Machine-learning estimates, not calculations

Calculations on interstitial Cu directly beside substitutional I on the O site in α-quartz SiO2 (P3221) with ML-predicted HSE06 (remark: shallow levels aren't counted) yield a ε(+3/+2) measured down from the conduction band edge of 6.96 eV.

Calculations on the Cl interstitial immediately neighbouring Ga occupying one C site in 4H-SiC (P63mc) with ML-HSE06 (remark: shallow levels aren't counted) yield a transition level above valence band (+2/+1) of 0.38 eV.

Calculations on the first-neighbour pair formed by the Cl_i defect and a single Cl interstitial in h-BN with estimated HSE06 (remark: shallow levels aren't counted) yield a +1/0 ionization level above the VBM of 2.06 eV.

With estimated HSE06, we obtain for a single N atom replacing O and the Cl interstitial side by side in tetragonal SrTiO3 (remark: shallow levels aren't counted) a 0/-1 thermodynamic level (from VBM) of 1.94 eV.

With surrogate HSE06, we obtain for the 1NN complex of a single H interstitial with substitutional B on the C site in C (Fd-3m) (remark: shallow levels aren't counted) a 0/-1 level below the conduction band minimum of 1.48 eV.

Calculations on the Hf interstitial, q = +1 in germanium with ML-predicted r2SCAN yield a hopping barrier for long-range diffusion of 1.83 eV.

Calculations on a W_Hf substitution beside Be in place of one Hf atom in monoclinic HfO2 (P21/c) with ML-HSE06 yield a pair binding energy for a Fermi level at mid-gap of 1.37 eV.

Calculations on S on O's site next to interstitial Na in β-Ga2O3 with ML-predicted HSE06 (remark: shallow levels aren't counted) yield a transition level for +3/+1 relative to the VBM of 1.29 eV.

With surrogate HSE06, we obtain for As on Si's site next to interstitial Co in silicon (remark: shallow levels aren't counted) a transition level above valence band (+1/0) of 0.85 eV.

Calculations on I on N's site next to interstitial Co in wurtzite GaN with estimated HSE06 (remark: shallow levels aren't counted) yield a ε(+4/+3) measured down from the conduction band edge of 2.63 eV.

Calculations on the C_O substitutional defect immediately neighbouring the Lu_Zr substitutional defect in HfZrO4 (Pc) (an ordered alloy) with ML-HSE06 yield an energy released by the reaction C_O(+6) + Lu_Zr(-1) → C_O–Lu_Zr(+5) of 1.19 eV.

With surrogate HSE06, we obtain for an extra, interstitial C atom next to a K atom at an interstitial site in α-quartz GeO2 (P3121) (remark: shallow levels aren't counted) a location of ε(+2/+1) above the valence band edge of 2.45 eV.

With estimated r2SCAN, we obtain for O substituting As and migrating via a As vacancy [+2] in GaAs (F-43m) (zinc-blende) a kinetic barrier to long-range diffusion of 2.39 eV.

With estimated HSE06, we obtain for the Al_Zn substitutional defect with Mo on the Zn sublattice as its nearest neighbour in zinc-blende ZnS (F-43m) a pair binding energy (Al_Zn(+1) + Mo_Zn(-1) → Al_Zn–Mo_Zn(0)) of 0.52 eV.

With ML-predicted HSE06, we obtain for one Re atom in place of a host Al atom in the first coordination shell of Ag at a site normally held by Al in wurtzite AlN (remark: shallow levels aren't counted) a transition level above valence band (+1/0) of 1.73 eV.

With ML-estimated r2SCAN, we obtain for Mn interstitial with charge +3 in orthorhombic Si2N2O a hopping barrier for long-range diffusion of 0.56 eV.